All values below are estimates from a machine-learned model of what the named method would give, not calculations or measurements. Some random noise has been added.

For the C-on-Si substitution sitting between the NbN (rock salt) film and the Si(001) surface (remark: an idealized interface), the interface segregation energy (lowest-energy interface site minus semiconductor bulk site) at the surrogate r2SCAN level of theory is -0.53 eV.
[surrogate r2SCAN] The interface segregation energy (lowest-energy interface site minus semiconductor bulk site) for Pd at an interstitial site placed at the amorphous Ga0.7La0.3O1.5-on-Si(001) interface (remark: an idealized interface; a learned potential made the glass) is -0.4 eV.
Q: What is the surrogate r2SCAN dopant segregation energy (best interface site relative to the semiconductor interior, negative if the interface is preferred) for a single W interstitial at the buried interface of NiGe-covered Si(111) (remark: an idealized interface)? A: about -1.81 eV.
Surrogate r2SCAN segregation energy (final minus initial energy as the dopant leaves the semiconductor interior for the best interface site) for interstitial S at the interface of Si(001) with an overlayer of HfSn (relaxed from COD 2310242) (remark: an idealized interface): -2.3 eV.
Checked the surrogate r2SCAN best-site segregation energy for substitutional Sn at the buried interface of Ru-covered SiGe(001) (remark: an idealized interface) and got about -0.2 eV.
Surrogate r2SCAN interface segregation energy (lowest-energy interface site minus semiconductor bulk site) for the ZrNi2Ga/Ge(110) interface with Se occupying one Ge site (remark: an idealized interface): about -2.94 eV.
Using surrogate r2SCAN, we find that the interfacial dopant segregation energy for Pt at an interstitial site where Hf4CuSi4 meets Si(110) (remark: an idealized interface) is -2.9 eV.
We report the surrogate r2SCAN dopant segregation energy (positive if the dopant prefers the semiconductor interior to every interface site) for the Fe_i defect in the interfacial region of Ni3Ge/SiGe(001) (remark: an idealized interface) as -1.9 eV.
Applied to the O_i defect at the interface of WC on Si(111) (remark: an idealized interface), surrogate r2SCAN gives the segregation energy as -0.43 eV.
